a-Ge26.3Zn6.1In1.8Ga1.8O64
functional: ML-r²SCAN+rVV10
remark: a learned potential made the glass
formation energy E_f: -1.7 eV per atom

Zn6Sn5 (C2/c, monoclinic), Zn vacancy hopping, path: the easiest
functional: ML-r²SCAN on a learned potential's paths
migration barrier: 0.6 eV

Lu14FeSi2Pd12Pt2 (I4/mmm, tetragonal), (103) surface plane
functional: ML-r²SCAN+rVV10
surface formation energy: 1.7 J/m2

a-Ti27.5Al8.5B2.7O40.5N20.8
functional: ML-r²SCAN+rVV10
remark: a learned potential made the glass
Young's modulus: 155 GPa

Cd7NiRu8Cl48 (P1, triclinic)
functional: ML-HSE
estimated Eg: 1.3 eV

Y2Bi4S9 (P-3c1)
functional: ML-r²SCAN+rVV10
effective hole mass: 0.6 m₀

Th3ReC4 (Pmmm, orthorhombic), (010) surface plane
functional: ML-r²SCAN+rVV10
electron work function: 2.9 eV

HfCoGe (Pnma, orthorhombic), (001) surface plane
functional: ML-r²SCAN
electron work function: 4.2 eV

InSbSe3 (P-31m), Se migration by the vacancy mechanism, charge: -2, path: the easiest
functional: ML-r²SCAN+rVV10 on a learned potential's paths
migration barrier: 0.9 eV

TiV2Tc2 (P4/mmm)
functional: ML-r²SCAN
room-temperature resistivity: 10 μΩ-cm

ZrTl2Se8 (I-42d)
functional: ML-HSE
estimated Eg: 1.3 eV

carbon (C) (Fd-3m, cubic), H at an interstitial site (H_i)
functional: ML-r²SCAN with HSE06 band edges
remark: further charges may be stable
ε(+1/0) − Ev: 1.5 eV

BeGa2Te4 (P1, triclinic), Be_Ga–Ga_Be double antisite, charge: 0
functional: ML-r²SCAN+rVV10
site-exchange energy for two neighboring atoms: 0.4 eV

Al (111)/X1 oxyorthosilicate-structured La2SiO5 (100)
functional: ML-r²SCAN+rVV10 with HSE06 band edges
Schottky barrier to the conduction band: 1.9 eV

Mn3CN (P63/mmc, no. 194), single Mn ↔ C site swap, charge: 0
functional: ML-r²SCAN
site-exchange energy for two neighboring atoms: 4.6 eV

K4NaTiIn10S14 (Pbam, orthorhombic)
functional: ML-r²SCAN+rVV10
effective hole mass: 15 m₀

Pd(111) on HfO2(100) (polar orthorhombic hafnia structure)
functional: ML-r²SCAN+rVV10
remark: this method failed a lab check
ideal work of separation (W_sep): 1.3 J/m2

crystalline Nb3CoN4–amorphous HfO2 interface, interfacial oxygen 4.5 nm⁻²
functional: ML-r²SCAN
remark: a learned potential made the glass; this method failed a lab check
effective workfunction Φ_eff: 4.9 eV

Na2PdO2 (Pca21, orthorhombic)
functional: ML-r²SCAN
static εr: 9

GaAlF6 (P-31m)
functional: ML-r²SCAN+rVV10
heat of formation: -3.4 eV per atom

AlAs0.5625P0.4375/Al0.8125Ga0.1875As on GaAs(110)
functional: ML-HSE06 with spin–orbit coupling
remark: this method failed a lab check
band offset VBM(AlAs0.5625P0.4375) − VBM(Al0.8125Ga0.1875As): -0.3 eV

Li2Zn3AgSbP2 (P1, triclinic), diffusion of interstitial Sb, path: the easiest
functional: ML-r²SCAN+rVV10 on a learned potential's paths
migration barrier: 0.5 eV

ordered Sr3Si1.25Ge3.75 (I-42m, tetragonal), (001) surface plane
functional: ML-r²SCAN
electron work function: 3.5 eV

NaBeAs (P63/mmc, hexagonal)
functional: ML-LAK
heat of formation: -0.5 eV per atom